Compound & Symmetry & System & Functional & Remark & Result \\
\hline
Al$_2$Si$_3$N$_6$ & #8 & (11-1) surface & ML-r²SCAN & - & ionisation energy 5.90 eV \\
Fm-3m Ag(100) on R-3 MgPdF6(01-12) & - & - & ML-r²SCAN+rVV10 with HSE06 band edges & this method failed a lab check & φ$_{Bn}$ 0.83 eV \\
In3Ga2Ru4 & Pmn21 & - & ML-r²SCAN & - & enthalpy of formation -0.11 eV atom⁻¹ \\
SrCaNbP$_2$O$_9$ & #164 & - & ML-r²SCAN+U & - & estimated bandgap energy 0.99 eV \\
Ga6NbW3 & P4/mmm & (101) surface & ML-r²SCAN & - & WF 4.43 eV \\
Zn$_{17}$Al$_{12}$ & #217 & - & ML-r²SCAN & - & estimated bandgap energy 0.00 eV \\
Ge$_{10}$Te$_3$Se$_2$S$_5$ & #6 & - & ML-r²SCAN+rVV10 & without LO-TO splitting & top zone-centre optical mode 288 cm-1 \\
Hf4Zr2Al2Si6C13 & I4/mmm & - & ML-r²SCAN & - & average linear thermal expansion coefficient at 300 K 5.6 10⁻⁶/K \\
Zn$_{0.51}$Sn$_{0.28}$Bi$_{0.21}$O$_{1.38}$ glass & - & - & ML-r²SCAN & a learned potential made the glass & static k value 17.4 \\
FePaSi$_2$O$_8$ & #119 & - & ML-r²SCAN+U, with HSE06's ε∞ & - & static dielectric constant 20.2 \\
Ge$_{0.67}$Sn$_{0.22}$Si$_{0.06}$W$_{0.05}$O$_{2.05}$ glass & - & - & ML-r²SCAN+rVV10 & a learned potential made the glass & energy of formation -1.78 eV atom⁻¹ \\
SrLa2O4 & P42/mbc & - & ML-r²SCAN+rVV10 & - & enthalpy of formation -3.47 eV atom⁻¹ \\
InP$_{0.5625}$As$_{0.4375}$/InP heterostructure (substrate: In$_{0.25}$Al$_{0.75}$As(001)) & - & - & ML-HSE06 + SOC & this method failed a lab check & valence band offset of InAs$_{0.4375}$P$_{0.5625}$ with respect to InP 0.31 eV \\
Ba$_6$RhPd & #163 & - & ML-r²SCAN & - & bulk modulus B 13.6 GPa \\
Ba$_2$NpO$_4$ & #139 & - & ML-r²SCAN & - & estimated bandgap energy 1.09 eV \\
Ba$_2$Ti$_2$Al$_2$ZnGa$_3$ & #187 & interchange of one Zn atom and one Ga atom, charge: 0 & ML-r²SCAN & - & formation energy of a close antisite pair 0.02 eV \\
Ge$_{0.51}$Ca$_{0.4}$P$_{0.09}$O$_{1.65}$ glass & - & - & ML-r²SCAN with HSE06's shift & a learned potential made the glass; this method failed a lab check & estimated Tauc gap 4.84 eV \\
InAlTe$_3$ & #9 & Ti at the In position & ML-r²SCAN+rVV10 with HSE06 band edges & further charges may be stable & (0/+1) defect level above the top of the valence band 0.30 eV \\
Li$_4$MoP$_4$W$_3$O$_{24}$ & #15 & neutral vacancy on the O sublattice, μ_O at the O-rich limit & ML-r²SCAN+rVV10 & - & defect formation enthalpy ΔH$_f$ 3.21 eV \\
amorphous Ge26In10Ag64 & - & - & ML-r²SCAN with HSE06's shift & a learned potential made the glass; this method failed a lab check & estimated Tauc gap 1.40 eV \\
FeP4 & P21/c & O on P's site, in the growth that favours it most & ML-r²SCAN with HSE06 band edges & further charges may be stable & defect formation energy at mid-gap 2.20 eV \\
Na$_4$CdP$_2$ & #11 & (11-1) surface, from the bulk band edges & ML-r²SCAN & - & ionisation energy 2.91 eV \\
amorphous C54H31Si15 at 2.089 g/cm³ & - & - & ML-r²SCAN+rVV10 & a learned potential made the glass & energy of formation 0.25 eV atom⁻¹ \\
BrH4NiPO4·H2O & Pmn21 & - & ML-HSE06 & - & electronic dielectric constant 2.66 \\